Estimates, from a fitted model

For each compound: ML-estimated resistivity [μΩ cm]; ML-estimated Debye temperature [K]; ML-estimated formation enthalpy [eV atom⁻¹]; ML-estimated average atomic volume [Å³ per atom]
LiCuP, 23.3, 399, -0.48, 13.88
EuSi3, 103, 384, -0.44, 18.67
Ni3As, 64, 327, -0.32, 11.69
TlPb2, 46.9, 94.0, -0.03, 29.5
LaCo2C2, 55, 445, -0.30, 13.06
Ni2Sb, 26.9, 317, -0.23, 14.10
CrPt3Si, 82, 281, -0.52, 14.65
LuPtSi, 50.1, 269, -1.20, 17.53